Task: estimate the ML-r2SCAN+rVV10 result for Sc(0001) on SiO2(100) (rutile structure) (remark: this method failed a lab check).
Answer: interface separation energy 1.67 J m-2

Task: estimate the ML-r²SCAN result for FeIn6Rh5Ti6Zn3 in Immm, No. 71.
Answer: Drude plasma frequency 1.92 eV

Q: What does ML-r²SCAN give for CoGa2Ir in Fm-3m, No. 225?
A: The G is 66 GPa.

Task: estimate the ML-HSE result for the (100) surface of SrNb2As2O9 in Cmc21 (from the bulk band edges).
Answer: ionization potential 8.35 eV

Q: What does ML-r2SCAN+rVV10 give for a-As19In7Ga69Se5 (remark: a learned potential made the glass)?
A: The formation energy per atom is -0.02 eV per atom.

Q: What does ML-r2SCAN+U give for La4O7V in Pnnm, No. 58 (remark: without LO-TO splitting)?
A: The maximum zone-center phonon frequency (no LO-TO splitting) is 581 cm⁻¹.

Task: estimate the ML-r²SCAN result for Ga4La2Ni3Sb in P-4m2, No. 115.
Answer: formation enthalpy -0.63 eV per atom

Task: estimate the ML-r²SCAN result for amorphous Ta83Si12Mg5 oxide (remark: a learned potential made the glass).
Answer: formation energy per atom -2.88 eV per atom

Task: estimate the ML-HSE result for the (010) facet of Cd12La3Mg4O20Ru in P-1, No. 2 (from the bulk band edges).
Answer: ionization potential 4.04 eV

Task: estimate the ML-r2SCAN with HSE06 band edges result for diamond(111) covered by HfAl3 (remark: this method failed a lab check).
Answer: n-type barrier height 4.23 eV

Task: estimate the ML-r2SCAN+rVV10 result for the RuO2(101)–TiN(001) interface (remark: this method failed a lab check).
Answer: interface separation energy 2.64 J m-2

Q: What does ML-HSE give for Ba2CdB6O12 in R-3?
A: The optical dielectric constant is 2.76.